Estimated by a model fitted to DFT

surrogate r²SCAN+rVV10 predicts that a film of Pm-3m TiTc(100) on Fm-3m ThN(100) has a W_sep of 3.04 J/m². surrogate r²SCAN+rVV10 gives a film of Pm-3m ScRh3(100) on P6_3mc PbI2(0001) (remark: this method failed a lab check: work of separation) a W_sep of 1.06 J/m². surrogate r²SCAN+rVV10 gives a film of Pm-3n Nb3Sn(111) on R-3c Ti2O3(0001) a W_sep of 2.58 J/m². surrogate r²SCAN+rVV10 predicts that a film of P-3m1 Ta2C(0001) on Pm-3m LaMg(111) has a W_sep of 2.63 J/m². surrogate r²SCAN+rVV10 predicts that Cmcm LaRh(010) on F-43m GaAs(100) (remark: this method failed a lab check: work of separation) has a W_sep of 2.63 J/m². surrogate r²SCAN+rVV10 predicts that a film of Fd-3m LiGa(110) on P6/mmm ThNi2(0001) has a W_sep of 2.85 J/m². surrogate r²SCAN+rVV10 gives a film of Fm-3m Ar(110) on F-43m BP(110) a W_sep of 0.14 J/m². surrogate r²SCAN+rVV10 predicts that a film of Zr(0001) on Ta3N5(011) (remark: this method failed its lab check) has a W_sep of 3.14 J/m².